Estimated by a model fitted to DFT

formula; theory; remark; ideal work of separation [J/m²]
C2/m NbAs2(20-1) on P-3m1 CaMg2N2(0001); ML-estimated r²SCAN+rVV10; this method failed a lab check: work of separation; 1.02
TbAs (100)/BaNb4O6 (001) interface; ML-estimated r²SCAN+rVV10; -; 1.8
YRh2 (111)/Hf2S (0001) interface; ML-estimated r²SCAN+rVV10; -; 3.69
Fm-3m Co2MnGa(110) on Pnnm RuAs2(010); ML-estimated r²SCAN+rVV10; this method failed a lab check: work of separation; 2.76